Machine-learning estimates, not calculations

1. monoclinic HfO2 (P21/c), Si on Hf's site next to interstitial K: surrogate HSE06 (remark: shallow levels aren't counted) transition level ε(+1/0) measured from the VBM 4.53 eV
2. monoclinic ZrO2 (P21/c), Ga on Zr's site next to a vacancy of Zr: surrogate HSE06 (remark: shallow levels aren't counted) transition level ε(+1/0) measured from the VBM 0.7 eV
3. 3C-SiC (F-43m), N on Si's site next to S on C's site: estimated HSE06 complex binding energy (> 0 is attractive) for N_Si^{0} + S_C^{+2} + 2 e⁻ ⇌ (N_Si-S_C)^{0} 2.32 eV
4. wurtzite gallium nitride (P63mc), Ag-As pair (Ag_Ga–As_Ga): ML-HSE06 (remark: shallow levels aren't counted) transition level ε(+1/0) measured from the VBM 0.87 eV